Estimated by a model fitted to DFT

We ran ML-estimated r²SCAN+rVV10 on P63/mmc Ru(10-11) on P4/mcc TaTe4(110) and found that its interface separation energy is 2.12 J/m².
We ran ML-estimated r²SCAN+rVV10 on FeRh(100) grown on LiZnN(100) (remark: this method failed a lab check: work of separation) and found that its interface separation energy is 2.93 J/m².
When TiAlN₂(001) [rock salt (100)] grown on Li(110) is calculated with ML-estimated r²SCAN+rVV10, the interface separation energy is 1.46 J/m².
When LaB₆(111) grown on TaNi₃(001) is calculated with ML-estimated r²SCAN+rVV10, the interface separation energy is 3.1 J/m².
When P63/mmc Nb4AlC3(0001) on Fd-3m Si(110) is calculated with ML-estimated r²SCAN+rVV10 (remark: this method failed a lab check: work of separation), the interface separation energy is 3.93 J/m².
We ran ML-estimated r²SCAN+rVV10 on TiAl(001) grown on AlP(100) (remark: this method failed a lab check: work of separation) and found that its interface separation energy is 3.89 J/m².
When ZrMo₂(111) grown on RuO₂(110) is calculated with ML-estimated r²SCAN+rVV10, the interface separation energy is 4.91 J/m².
When Ru(0001) grown on Mg₄Nb₂O₉(0001) is calculated with ML-estimated r²SCAN+rVV10 (remark: this method failed a lab check: work of separation), the interface separation energy is 0.78 J/m².
When P63/mmc AuSn(10-10) on Pm-3m Cu3Au(100) is calculated with ML-estimated r²SCAN+rVV10, the interface separation energy is 2.18 J/m².
We ran ML-estimated r²SCAN+rVV10 on Ir₃Si(001) grown on Y₂BiO₂(101) and found that its interface separation energy is 2.27 J/m².
When Ti₃InN(111) grown on LaNi₂(111) is calculated with ML-estimated r²SCAN+rVV10, the interface separation energy is 2.53 J/m².
When SrTl(110) grown on KDyS₂(101̄4) is calculated with ML-estimated r²SCAN+rVV10 (remark: this method failed a lab check: work of separation), the interface separation energy is 0.93 J/m².